Estimated by a model fitted to DFT

{"compound": "Mo(100) deposited on YZn(111)", "method": "ML-estimated r2SCAN+rVV10", "W_sep [J m⁻²]": 3.49}
{"compound": "YGe₃(021) deposited on Ir(111)", "method": "ML-estimated r2SCAN+rVV10", "W_sep [J m⁻²]": 3.56}
{"compound": "Fm-3m Ir2P(110) on Pm-3m ScAl3(110)", "method": "ML-estimated r2SCAN+rVV10", "W_sep [J m⁻²]": 4.29}
{"compound": "P63/mmc Sr(10-11) on P63/mmc Co(10-10)", "method": "ML-estimated r2SCAN+rVV10", "W_sep [J m⁻²]": 2.51}